All results below come from a machine-learned surrogate that estimates what the named method would give; none is a calculation or measurement. Some random noise has been added.

When the complex formed by a palladium-on-beryllium substitution and an arsenic-on-beryllium substitution in bromellite (BeO) is treated with surrogate DFT-HSE06, the pair binding energy for neutral defects (> 0 is attractive) is 3.8 eV.
The pair binding energy (neutral pair from neutral constituents, positive if bound) that surrogate DFT-HSE06 assigns to a Fe substitutional on Si paired with Zn in an interstitial position in quartz (silicon(IV) oxide) (No. 154) is 6.3 eV.
Surrogate DFT-HSE06 | a vacancy of W next to B on W's site in 2H-WSe2 (P63/mmc) | binding energy (neutral defects, energy cost of separating the pair) | 0.8 eV
Within surrogate DFT-HSE06, the binding energy (> 0 is attractive) for neutral pair from neutral constituents for the (Au<sub>i</sub>–Au<sub>i</sub>) defect complex in anatase O<sub>2</sub>Ti (I4<sub>1</sub>/amd) comes to about 0.2 eV.
In this work, the E$_{b}$ for neutral defects (energy released on pairing) for Sb on Ga's site next to interstitial Sc in β-Ga2O3 (C2/m) at the surrogate DFT-HSE06 level is -0.1 eV.
Question: For the boron-molybdenum pair (B_Al–Moᵢ) in zinc-blende AlAs (F-43m), what is the binding energy E_b for neutral pair from neutral constituents (positive means attraction) in surrogate DFT-HSE06? Answer: about 1.10 eV.
Our surrogate DFT-HSE06 estimate of the binding energy for neutral defects (positive if bound) for Cu on Al's site next to S on O's site in theta-Al2O3 (C2/m) is 1.23 eV.
The surrogate DFT-HSE06 data give the E_bind (energy released on pairing) for neutral pair from neutral constituents for a B interstitial neighboring Cl substituting for C in 4H-carborundum as about 0.34 eV.
The E_bind for neutral pair from neutral constituents (energy cost of separating the pair) obtained with surrogate DFT-HSE06 for the V_Sb-Hf_i complex in zinc-blende GaSb is 2.06 eV.
